Machine-learning estimates, not calculations

We ran surrogate HSE06 hybrid DFT on the Na-Ba pair (Na_{i}–Ba_{Hf}) in m-HfO2 (remark: shallow levels aren't counted) and found that its transition level ε(+/-) measured down from the CBM is 4.3 eV.